At the ML-r2SCAN meta-GGA level, CoSiBi₂Sb₂ [P2₁/c] shows a cohesive energy of 3.17 eV/atom.
At the ML-r2SCAN meta-GGA level, ZrBe₂C₂ [P3̄m1] shows a cohesive energy of 6.28 eV/atom.
At the ML-r2SCAN meta-GGA level, PdCr₂Te₆ [P3̄1m] shows a cohesive energy of 3.12 eV/atom.
At the ML-r2SCAN meta-GGA level, RbW₂O₆ [Pmma] shows a cohesive energy of 6.10 eV/atom.
At the ML-r2SCAN meta-GGA level, Ga₂Ti₂O₇ [P4₁2₁2] shows a cohesive energy of 5.90 eV/atom.
According to ML-r2SCAN meta-GGA, La2Ag4Al3Sn [P-4m2] has a cohesive energy of 3.71 eV/atom.
At the ML-r2SCAN meta-GGA level, Zn₇Tl₁₂Ag [R3] shows a cohesive energy of 1.87 eV/atom.
According to ML-r2SCAN meta-GGA, Na₃In₂O₅ [Immm] has a cohesive energy of 3.88 eV/atom.
At the ML-r2SCAN meta-GGA level, Ca₂SbSi [R3̄m] shows a cohesive energy of 3.58 eV/atom.
According to ML-r2SCAN meta-GGA, SiAs₂Se₄ [R3̄m] has a cohesive energy of 3.00 eV/atom.
At the ML-r2SCAN meta-GGA level, Ti₃AgRu₂ [Pm3̄m] shows a cohesive energy of 5.38 eV/atom.
According to ML-r2SCAN meta-GGA, Sr₃Si₂Ge₄Mo₃Pd₃ [P1] has a cohesive energy of 4.55 eV/atom.
According to ML-r²SCAN+rVV10, ordered Ba₂AsI₀.₇₅Cl₀.₂₅ [R3̄m] has a cohesive energy of 4.01 eV/atom.
According to ML-r2SCAN meta-GGA, KCaRh₂In₄ [P4bm] has a cohesive energy of 3.34 eV/atom.
According to ML-r²SCAN+rVV10, Rb₂SrZn₂Se₄ [P1] has a cohesive energy of 3.33 eV/atom.
According to ML-r2SCAN meta-GGA, K₂Li₂BaNiP₂S₂ [Pmma] has a cohesive energy of 3.57 eV/atom.